Estimates, from a fitted model

ML-estimated bandgap [eV]
Cd2CuS3: 1.56
AgAlCl4: 4.93
TlLiZrO3: 3.23
Cd2Hg0.9Zn0.1Se3: 0.97
Ga3LaO21V6: 2.66
Cu1.8Pb0.2O: 2.07
ZnS0.66O0.34: 3.02
Cs3SiTe3: 2.45
Li2HgGeO4: 3.22
FeCu0.75Zn0.25Mo3O8: 0.80
Cs0.3Rb0.7SbWO6: 3.38
Rb0.7K5.3Sn2Se7: 2.25
ZnIn2Se1.72Te2.28: 1.54
TlCrTe2: 0.08
TaVS5: 0.72
SnBi3AsO7: 2.64